ML-r2SCAN meta-GGA predicts that Mg3Hg2Te5 (Imm2) has an estimated E_gap of 1.2 eV.

ML-r2SCAN with HSE06's shift predicts that amorphous Si90B10 oxynitride with 45% N (remark: a learned potential made the glass; this method failed a lab check) has an estimated band gap energy by the Tauc method of 5.1 eV.

ML-r2SCAN+U predicts that the (311) surface of Pu2O5 (C2/c) has a surface energy per unit area of 0.8 J/m2.

ML-HSE06 with spin–orbit coupling predicts that the junction between Al₀.₁₈₇₅Ga₀.₈₁₂₅As₀.₉₃₇₅Sb₀.₀₆₂₅ and GaAs₀.₈₁₂₅P₀.₀₆₂₅Sb₀.₁₂₅, coherently strained to (001)-oriented GaP (remark: this method failed a lab check) has a conduction band offset Ec(GaAs₀.₈₁₂₅P₀.₀₆₂₅Sb₀.₁₂₅) − Ec(Al₀.₁₈₇₅Ga₀.₈₁₂₅As₀.₉₃₇₅Sb₀.₀₆₂₅) of 0.0 eV.

ML-r2SCAN+rVV10 with HSE06 band edges gives orthorhombic Ba₃P₄(010)/orthorhombic AgCu₂PS₄(010) a valence band offset Ev(Ba₃P₄) − Ev(AgCu₂PS₄) of 1.2 eV.

ML-r2SCAN meta-GGA predicts that a (102) slab of ScAuGa (#62) has an electron work function of 3.8 eV.

ML-RPBE predicts that the (0001) surface of MgZn2N2 (P-3m1) has a ΔE_C (RPBE) of 3.9 eV.

ML-r2SCAN meta-GGA gives Ce2USeO8 (P21/c) a static εr of 25.

ML-HSE06 hybrid DFT gives Br on S's site in Ba3Sb2S7 (C2/c) (remark: further charges may be stable) a donor level (0/+1) above Ev of 1.6 eV.

ML-r2SCAN+U gives Na₈Mn₄O₁₁ (#1) (temperature: 300 K) a kL (no isotope scattering) of 3.0 W/(m K).

ML-r2SCAN+rVV10 predicts that BaCaTe₂ (#15) has a ΔEf of -2.0 eV per atom.

ML-r2SCAN meta-GGA gives a (010) slab of CdFeO₃ (#62) a r²SCAN adsorption energy of F of 0.7 eV.

ML-r2SCAN+rVV10 predicts that monolayer SnS in contact with AuIn₂(111) has an unrelaxed W_sep of 0.6 J/m2.

ML-r2SCAN meta-GGA predicts that a (001) slab of Mg₃NbO₅ (#1) has a surface energy per unit area of 1.2 J/m2.

ML-r2SCAN meta-GGA predicts that Y₂MnAl₃ (#166) has a plasma energy ħω_p of 3.4 eV.

ML-r2SCAN meta-GGA predicts that La₂Ni₃IrSi₄ (#115) has a G of 75 GPa.